# Surrogate-model predictions for materials that may not exist

Calculations on RbSrCu2I2Cl3 (I213, cubic) with ML-r2SCAN+rVV10 (remark: without LO-TO splitting) yield a top zone-centre optical mode of 246 1/cm.